Rough figures, taken from calculations and perturbed at random

monoclinic HfO2, 1NN complex of one Ca atom in place of a host Hf atom with substitutional Lu on the Hf site by approximate HSE06 (remark: the host may rearrange around Ca_Hf–Lu_Hf(+2); the host may rearrange around Ca_Hf–Lu_Hf(+1)) => +2/+1 level, VBM-referenced -0.03 eV